Predictions of a model fitted to DFT for known or invented materials (not calculations)

Calculations on amorphous Zr61Si20La19 oxide with ML-r²SCAN+rVV10 (remark: a learned potential made the glass) yield a density of 5.09 g/cm³.

With ML-r²SCAN+rVV10, we obtain for Hf27.1Al5.5Zr1.7O65.8 glass (remark: a learned potential made the glass) a density of 8.55 g/cm³.

Calculations on TiAlNb glass (atomic ratio Ti:Al:Nb = 62:20:18) with ML-r2SCAN (remark: a learned potential made the glass) yield a density of 5.03 g/cm³.

Calculations on InSe glass (atomic ratio In:Se = 36:64) with ML-r²SCAN+rVV10 (remark: a learned potential made the glass) yield a density of 5.46 g/cm³.

With ML-r²SCAN+rVV10, we obtain for Nb17.4Zr13.1O69.6 glass (remark: a learned potential made the glass) a density of 4.88 g/cm³.

Calculations on amorphous Fe56B37Hf7 with ML-r2SCAN (remark: a learned potential made the glass) yield a density of 7.98 g/cm³.

With ML-r²SCAN+rVV10, we obtain for Si22.2Ba11.9Y5.5O51.9N8.5 glass (remark: a learned potential made the glass) a density of 4.04 g/cm³.

With ML-r²SCAN+rVV10, we obtain for Al22.6Ge7.8Si6.7O62.9 glass (remark: a learned potential made the glass) a density of 3.32 g/cm³.

With ML-r²SCAN+rVV10, we obtain for Ta14.5Ti13.2La3.8O68.5 glass (remark: a learned potential made the glass) a density of 6.24 g/cm³.

Calculations on GeTeS glass (atomic ratio Ge:Te:S = 28:67:5) with ML-r²SCAN+rVV10 (remark: a learned potential made the glass) yield a density of 5.26 g/cm³.

With ML-r²SCAN+rVV10, we obtain for amorphous Al68Zr32 oxynitride with 50% N (remark: a learned potential made the glass) a density of 4.06 g/cm³.

Calculations on Mg38.6La5.2Si3.3O52.9 glass with ML-r²SCAN+rVV10 (remark: a learned potential made the glass) yield a density of 3.54 g/cm³.

With ML-r²SCAN+rVV10, we obtain for Sn23.8Hf4.7Te4B1O66.5 glass (remark: a learned potential made the glass) a density of 6.68 g/cm³.

With ML-r²SCAN+rVV10, we obtain for La26.1Al15.3O51.6N7 glass (remark: a learned potential made the glass) a density of 5.38 g/cm³.

Calculations on Zn23.4Ga13Sn6.9O56.7 glass with ML-r²SCAN+rVV10 (remark: a learned potential made the glass) yield a density of 5.70 g/cm³.

With ML-r²SCAN+rVV10, we obtain for amorphous Zn8S92 (remark: a learned potential made the glass) a density of 2.18 g/cm³.

With ML-r²SCAN+rVV10, we obtain for Al40.8Ca3.6O37.3N18.4 glass (remark: a learned potential made the glass) a density of 3.06 g/cm³.

With ML-r²SCAN+rVV10, we obtain for GeAsSeS glass (atomic ratio Ge:As:Se:S = 23:21:23:33) (remark: a learned potential made the glass) a density of 3.63 g/cm³.

Calculations on Si25.7Ca15.8O40.9N17.5 glass with ML-r²SCAN+rVV10 (remark: a learned potential made the glass) yield a density of 2.83 g/cm³.

With ML-r²SCAN+rVV10, we obtain for Si26.8Sc10.4O50.3N12.6 glass (remark: a learned potential made the glass) a density of 2.84 g/cm³.

Calculations on amorphous Te53B47 oxide with ML-r²SCAN+rVV10 (remark: a learned potential made the glass) yield a density of 4.45 g/cm³.

With ML-r²SCAN+rVV10, we obtain for Si22.5Al15.7O48.2N13.6 glass (remark: a learned potential made the glass) a density of 2.75 g/cm³.

Calculations on amorphous As30Ag15Se55 with ML-r²SCAN+rVV10 (remark: a learned potential made the glass) yield a density of 5.25 g/cm³.

Calculations on amorphous Fe82B15Co3 with ML-r2SCAN (remark: a learned potential made the glass) yield a density of 7.47 g/cm³.

Calculations on Si25.2B8.7Al5.5O38.8N21.8 glass with ML-r²SCAN+rVV10 (remark: a learned potential made the glass) yield a density of 2.51 g/cm³.

Calculations on amorphous N44Zn32Ge24 oxide with ML-r²SCAN+rVV10 (remark: a learned potential made the glass) yield a density of 4.21 g/cm³.

With ML-r²SCAN+rVV10, we obtain for amorphous Ge28Ag10Te31Se31 (remark: a learned potential made the glass) a density of 5.41 g/cm³.

Calculations on amorphous Cu68Nb32 oxide with ML-r²SCAN+rVV10 (remark: a learned potential made the glass) yield a density of 5.26 g/cm³.

With ML-r²SCAN+rVV10, we obtain for Hf17.3Si8.3Ti5.3Zr2.3O66.7 glass (remark: a learned potential made the glass) a density of 6.47 g/cm³.

With ML-r²SCAN+rVV10, we obtain for Ta26.71Ge1.45La0.87O70.97 glass (remark: a learned potential made the glass) a density of 7.30 g/cm³.

With ML-r2SCAN, we obtain for amorphous W61B28Hf11 (remark: a learned potential made the glass) a density of 16.04 g/cm³.

Calculations on amorphous Ag30Si29Zn24W17 oxide with ML-r²SCAN+rVV10 (remark: a learned potential made the glass) yield a density of 5.48 g/cm³.